According to ML-r²SCAN, ZrMg$_{2}$Rh$_{3}$ (P$\bar{3}$m1) has a plasmonic quality −ε1/ε2 at 633 nm of 0.16.
At the ML-r²SCAN level, TmLaGa$_{3}$ (Cmcm) shows a plasmonic quality −ε1/ε2 at 633 nm of 0.02.
According to ML-r²SCAN, Ba$_{2}$CuAgN (P4/mmm) has a plasmonic quality −ε1/ε2 at 633 nm of 0.01.
According to ML-r²SCAN, Si$_{2}$Pd$_{4}$Sn$_{3}$As (P$\bar{4}$m2) has a plasmonic quality −ε1/ε2 at 633 nm of 0.29.
At the ML-r²SCAN level, Ag$_{5}$OF$_{5}$ (C2/m) shows a plasmonic quality −ε1/ε2 at 633 nm of 0.06.
At the ML-r²SCAN level, TiTaGe2Sb2 (P4mm) shows a plasmonic quality −ε1/ε2 at 633 nm of 0.02.
At the ML-r²SCAN level, Li$_{3}$AgZn (R3m) shows a plasmonic quality −ε1/ε2 at 633 nm of 4.37.
According to ML-r²SCAN, Nb$_{4}$BrC$_{3}$ (P6$_{3}$/mmc) has a plasmonic quality −ε1/ε2 at 633 nm of 0.30.
According to ML-r²SCAN, Co$_{3}$Zn$_{3}$Hf$_{2}$ (Cmcm) has a plasmonic quality −ε1/ε2 at 633 nm of 0.05.
According to ML-r²SCAN, Mn12Ga2GePt3 (Pm) has a plasmonic quality −ε1/ε2 at 633 nm of 0.01.
According to ML-r²SCAN, ordered Hf$_{0.5}$Ti$_{0.5}$Pt (Amm2) has a plasmonic quality −ε1/ε2 at 633 nm of 0.08.
At the ML-r²SCAN level, MgSi (Pm-3m) shows a plasmonic quality −ε1/ε2 at 633 nm of 0.88.
According to ML-r²SCAN, Zr$_{4}$Pt$_{3}$Ir (Pmm2) has a plasmonic quality −ε1/ε2 at 633 nm of 0.01.
At the ML-r2SCAN+rVV10 level, Sr$_{3}$Pd (Cmcm) shows a plasmonic quality −ε1/ε2 at 633 nm of 0.91.
At the ML-r²SCAN level, HfSn3Rh4 (Im-3m) shows a plasmonic quality −ε1/ε2 at 633 nm of 0.04.
At the ML-r²SCAN level, CuGe$_{2}$ (Pnma) shows a plasmonic quality −ε1/ε2 at 633 nm of 0.24.
At the ML-r²SCAN level, LaRh$_{2}$Zn$_{3}$ (P6/mmm) shows a plasmonic quality −ε1/ε2 at 633 nm of 0.27.
According to ML-r²SCAN, YPd$_{4}$Al$_{3}$ (R$\bar{3}$m) has a plasmonic quality −ε1/ε2 at 633 nm of 1.29.
At the ML-r²SCAN level, TiAg$_{2}$Ge$_{2}$ (I4/mmm) shows a plasmonic quality −ε1/ε2 at 633 nm of 0.10.
According to ML-r²SCAN, Cu4Se3In4 (Immm) has a plasmonic quality −ε1/ε2 at 633 nm of 0.06.
At the ML-r²SCAN level, YScZn$_{4}$In$_{2}$Ga$_{2}$ (Cmcm) shows a plasmonic quality −ε1/ε2 at 633 nm of 0.25.
At the ML-r²SCAN level, CrPd (Pmma) shows a plasmonic quality −ε1/ε2 at 633 nm of 0.12.
According to ML-r²SCAN, Mg$_{3}$Au (P6$_{3}$/mmc) has a plasmonic quality −ε1/ε2 at 633 nm of 0.41.
At the ML-r²SCAN level, MgRuAs (P$\bar{6}$2m) shows a plasmonic quality −ε1/ε2 at 633 nm of 0.02.